{"compound": "P10H12AgN6O2PdSe4", "space_group": "P-1", "method": "ML-r2SCAN+rVV10", "hole mass [m_e]": 4.7}
{"compound": "In0.625Ga0.375As0.5625P0.4375–Al0.5625In0.4375As heterointerface on a (001) In0.25Al0.75As substrate", "method": "ML-HSE06 + SOC", "remark": "this method failed a lab check", "electron barrier from the first layer into the second [eV]": 0.48}
{"compound": "TiO2(110) [P4_2/mnm]/cubic Cu(111) interface", "method": "ML-r2SCAN+rVV10", "remark": "this method failed a lab check", "work of separation [J/m²]": 1.02}
{"compound": "tetragonal Ni3CuO4", "space_group": "No. 115", "method": "ML-DFT-HSE06", "estimated band gap [eV]": 2.27}
{"compound": "tetragonal CuAu(101)/trigonal Te(10-10) interface", "method": "ML-r2SCAN+rVV10", "remark": "this method failed a lab check", "work of separation [J/m²]": 1.08}
{"compound": "monoclinic In3AsSe3", "space_group": "No. 8", "system": "Cl-on-Se substitution, optimal growth conditions for forming the defect", "method": "ML-r2SCAN+rVV10 with HSE06 band edges", "remark": "further charges may be stable", "formation energy with Fermi level in mid gap [eV]": 0.06}
{"compound": "orthorhombic PdBaO2", "space_group": "No. 62", "system": "v_O migration, ion charge: -2, path: the easiest", "method": "ML-r2SCAN on a learned potential's paths", "migration barrier [eV]": 1.13}
{"compound": "tetragonal Ir2HfSc", "space_group": "No. 123", "method": "ML-revTPSS", "estimated band gap [eV]": 0.00}
{"compound": "trigonal HfZrFe3Ge3Pd", "space_group": "No. 164", "system": "(10-12) surface plane", "method": "ML-DFT-r2SCAN", "surface energy [J/m²]": 1.58}
{"compound": "orthorhombic W3Ir4", "space_group": "No. 71", "method": "ML-DFT-PBEsol", "phonon-limited resistivity at 300 K [μΩ cm]": 12.8}
{"compound": "In0.5625Al0.25Ga0.1875As0.25P0.75–In0.6875Ga0.3125As0.5P0.5 heterointerface on a (001) InP substrate", "method": "ML-HSE06 + SOC", "remark": "this method failed a lab check", "electron barrier from the first layer into the second [eV]": -0.42}
{"compound": "rhombohedral Cu2Zr3B4", "space_group": "No. 166", "system": "(0001) surface plane", "method": "ML-DFT-r2SCAN", "surface energy [J/m²]": 1.40}
{"compound": "glassy Ge16Se75S7Te2", "method": "ML-DFT-r2SCAN", "remark": "a learned potential made the glass", "static dielectric constant": 7.9}
{"compound": "zinc blende mercuric telluride", "system": "v_Te migration, ion charge: -2, path: the easiest", "method": "ML-r2SCAN+rVV10 on a learned potential's paths", "migration barrier [eV]": 0.96}
{"compound": "triclinic TaLaCsB6C12", "space_group": "No. 2", "system": "(0 1 0) surface plane", "method": "ML-DFT-r2SCAN", "work function [eV]": 1.66}
{"compound": "a-Ho0.7Zr0.3O1.2N0.3/GaN interface", "method": "ML-r2SCAN with hybrid band edges", "remark": "a learned potential made the glass; this method failed a lab check; 4f levels left out", "electron barrier [eV]": 1.18}
{"compound": "Os(0001) on TiO2-ended BaTiO3(001) (cubic perovskite structure)", "method": "ML-r2SCAN+rVV10 with HSE06 band edges", "electron barrier [eV]": 0.19}
{"compound": "orthorhombic AlAgTeSe", "space_group": "No. 24", "system": "(0 0 1) surface plane", "method": "ML-DFT-r2SCAN", "ionization energy [eV]": 5.73}
{"compound": "rhombohedral Sc8Si3BiTe4", "space_group": "No. 166", "method": "ML-DFT-r2SCAN", "estimated band gap [eV]": 0.00}
{"compound": "tetragonal CaCdSe2", "space_group": "No. 122", "system": "(1 1 0) surface plane", "method": "ML-DFT-r2SCAN", "ionization energy [eV]": 5.87}
{"compound": "triclinic C24H30As2Se4", "space_group": "No. 2", "method": "ML-DFT-HSE06", "estimated band gap [eV]": 3.05}
{"compound": "I4/mmm CaO2(001) on R-3 CdHfO3(0001)", "method": "ML-r2SCAN+rVV10 with HSE06 band edges", "valence offset (film less substrate) [eV]": 0.15}
{"compound": "amorphous Si67Al33 oxynitride with 40% N", "method": "ML-r2SCAN with HSE06's shift", "remark": "a learned potential made the glass; this method failed a lab check", "estimated Tauc gap [eV]": 5.35}
{"compound": "interface between WNi4 and Si(100), with Ir segregation", "method": "ML-DFT-r2SCAN", "interface energy [J/m²]": -0.45}